Estimated by a model fitted to DFT

| compound | theory | remark | work of separation [J/m^2] |
|---|---|---|---|
| R-3m Sb(0001) on I4/mmm NbPd3(101) | ML-predicted r2SCAN+rVV10 | - | 2.95 |
| P4132 Nb3Al2C(100) on I4/mmm In(001) | ML-predicted r2SCAN+rVV10 | - | 2.42 |
| tetragonal ZnF2(100) covered by rhombohedral YOF(0001) | ML-predicted r2SCAN+rVV10 | - | 0.77 |
| Os(0001) on YSi(111) (CrB structure) | ML-predicted r2SCAN+rVV10 | this method has passed no lab check, and failed one on pairs that react | 3.68 |
| cubic NdSe(100) covered by fcc Pb(111) | ML-predicted r2SCAN+rVV10 | - | 0.91 |
| P6/mmm YSi2(10-11) on P63mc MoN(10-11) | ML-predicted r2SCAN+rVV10 | - | 2.84 |
| I41/amd Zr9S2(001) on Pnma TiSi(210) | ML-predicted r2SCAN+rVV10 | - | 3.17 |
| Pm-3m HfRu(100) on I-42d ZnGeAs2(110) | ML-predicted r2SCAN+rVV10 | this method failed a lab check: work of separation | 3.08 |
| fcc Ag(110) covered by cubic PrB6(111) | ML-predicted r2SCAN+rVV10 | - | 1.4 |
| tetragonal CuAlSe2(110) covered by bcc Mo(110) | ML-predicted r2SCAN+rVV10 | this method failed a lab check: work of separation | 2.35 |
| P63/mcm Sc5Ge3(10-10) on Fd-3m ZnAl2O4(110) | ML-predicted r2SCAN+rVV10 | this method failed a lab check: work of separation | 2.46 |
| zinc-blende AlSb(110) covered by orthorhombic Ag3PS4(100) | ML-predicted r2SCAN+rVV10 | - | 0.85 |
| orthorhombic Ba3P4(010) covered by anti-Ruddlesden-Popper Ca4P2O(110) | ML-predicted r2SCAN+rVV10 | - | 0.98 |
| bcc Nb(110) covered by bcc K(100) | ML-predicted r2SCAN+rVV10 | - | 0.77 |
| P6/mmm YCu5(10-10) on I4/mcm Hf2Si(101) | ML-predicted r2SCAN+rVV10 | - | 3.34 |
| cubic CdSe(100) covered by perovskite Ti3AlC(100) | ML-predicted r2SCAN+rVV10 | this method failed a lab check: work of separation | 2.27 |
| P6222 NbGe2(10-11) on Fm-3m TiC(100) | ML-predicted r2SCAN+rVV10 | - | 2.05 |
| tetragonal PdS(101) covered by cubic YH2(110) | ML-predicted r2SCAN+rVV10 | this method failed a lab check: work of separation | 2.85 |
| Co(0001) on YAlO3(001) | ML-predicted r2SCAN+rVV10 | this method failed a lab check: a work of adhesion's change between two substrates | 1.56 |
| cubic BaO(100) covered by orthorhombic Au2O3(010) | ML-predicted r2SCAN+rVV10 | - | 1.82 |
| cubic Cu3VS4(100) covered by cubic LuS(100) | ML-predicted r2SCAN+rVV10 | this method failed a lab check: work of separation | 1.42 |
| hexagonal Ta3AlC2(0001) covered by D03 Fe3Si(111) | ML-predicted r2SCAN+rVV10 | - | 4.61 |
| P-3m1 HfTe2(0001) on P4/mbm Nb3B2(100) | ML-predicted r2SCAN+rVV10 | - | 1.58 |
| Im-3m V(110) on Fm-3m GeTe(111) | ML-predicted r2SCAN+rVV10 | this method failed a lab check: work of separation | 2.71 |